Estimated by a model fitted to DFT

trigonal tantalum hemicarbide (01-11) covered by tantalum nitride (11-20) (P-6m2) / estimated r2SCAN+rVV10 / W_sep 3.66 J m-2
pyrochlore gadolinium stannate (110) covered by cubic Nb3Pt (110) / estimated r2SCAN+rVV10 (remark: this method failed a lab check: work of separation) / W_sep 2.62 J m-2
L12 TmIn3 (111) covered by tetragonal dicobalt boride (101) / estimated r2SCAN+rVV10 / W_sep 2.95 J m-2
tetragonal BaZrN2 (001) covered by cubic zirconium carbide (100) / estimated r2SCAN+rVV10 (remark: this method failed a lab check: work of separation) / W_sep 0.79 J m-2